Properties predicted by machine learning for materials that may not exist (not calculations):

Calculations on the (20-3) surface of K3Bi2ScS6 (C2/m) with ML-r2SCAN yield a surface energy of 0.36 J/m².
Calculations on the (11-26) surface of Ti4Cr3Co (R-3m) with ML-r2SCAN yield a surface energy of 2.18 J/m².
With ML-r²SCAN+rVV10, we obtain for amorphous Hf0.58Mg0.35Ta0.07O1.68 (remark: a learned potential made the glass) a Young's modulus of 141 GPa.
Calculations on In0.125Al0.6875Ga0.1875As/GaAs0.4375P0.5625 on GaAs(001) with ML-HSE06 with spin–orbit coupling (remark: this method failed a lab check) yield an electron barrier from the first layer into the second of 0.02 eV.
With ML-HSE06, we obtain for a tetragonal CuMgNiF6(101) slab (No. 102) (from the bulk band edges) an ionization potential of 8.74 eV.
Calculations on a S dopant on an O site in double perovskite Sr2YTaO6 with ML-r²SCAN with HSE06 band edges (remark: further charges may be stable) yield a transition level above valence band (+1/0) of 1.55 eV.
Calculations on bilayer Mn2PS2 with ML-r²SCAN+rVV10 (remark: this method failed a lab check) yield a work of separation of 0.386 J/m².
Calculations on tetragonal Pt9Al2Sn (No. 123) with ML-r2SCAN yield a predicted band gap of 0.00 eV.
Calculations on a tetragonal NbAs(001) contact to cubic SiGe(110) with ML-r²SCAN+rVV10 with HSE06 band edges (remark: this method failed a lab check) yield an electron barrier of 0.84 eV.
With ML-r²SCAN on a learned potential's paths, we obtain for migration of the B interstitial in orthorhombic NbNiB (No. 63) (path: the easiest) a migration barrier of 1.87 eV.
With ML-r²SCAN+rVV10, we obtain for an orthorhombic Zr2Nb4In(010) slab (No. 65) a surface energy of 1.93 J/m².
Calculations on LiSr3SbO6 (R-3c) with ML-r2SCAN yield a mean electron effective mass of 0.44 electron masses.